Neural-network predictions for known or invented materials

Formula; Space group; Method; Valence-band spin splitting Δ_v [meV]
tantalum pentafluoride; C2/m; ML-r2SCAN+SOC; 0.00
K3CuP2S7; P21/c; ML-r2SCAN+SOC; 0.00
Sr24V15SbO64; R3m; ML-r2SCAN+SOC; 0.00
Rb3BiO3; P213; ML-r2SCAN+SOC; 1.93
C2H16Ni4O18P2U2; P-1; ML-r2SCAN+SOC; 0.00
Cd3Sb2As7P; P42/mcm; ML-r2SCAN+SOC; 0.00
cadmium chromium oxide (CdCr2O7); P21; ML-r2SCAN+SOC; 0.13
MgNO3; R-3c; ML-r2SCAN+SOC; 0.00
potassium bismuth oxide (KBiO2); Ibam; ML-r2SCAN+SOC; 0.00
Ba2HgSbP; Cmc21; ML-r2SCAN+SOC; 34.31
gallium tin fluoride (Ga2SnF8); P-3m1; ML-r2SCAN+SOC; 0.00
rubidium cadmium indium bromide (RbCd2InBr6); C2/c; ML-r2SCAN+SOC; 0.00
francium selenide (Fr2Se3); Cmc21; ML-r2SCAN+SOC; 18.45
strontium cerium bromide (SrCeBr6); C2/c; ML-r2SCAN+SOC; 0.00
Ag2AuBrF2; Cmc21; ML-r2SCAN+SOC; 19.32
As4(P2Se6)3; P21/c; ML-r2SCAN+SOC; 0.00